Machine-learning estimates, not calculations

formula; theory; work of separation [J/m²]
cubic ScPt(110) on top of tetragonal Nb3Si2(100); surrogate r²SCAN+rVV10; 3.01
cubic LaMg2(110) on top of hexagonal HfB2(10-11); surrogate r²SCAN+rVV10; 2.79
hexagonal MnSb(10-11) on top of tetragonal TiAlN2(001) [rock salt (100)]; surrogate r²SCAN+rVV10; 1.78
CsCl-type LiTl(111) on top of rhombohedral PdCoO2(0001); surrogate r²SCAN+rVV10; 3.25